Estimated by a model fitted to DFT

ML-HSE06 run on monoclinic HfO2 in P21/c, vacancy of O next to interstitial Co finished: binding energy (positive if they attract) (v_O(-2) + Co_i(-1) → v_O–Co_i(-3)) = 1.25 eV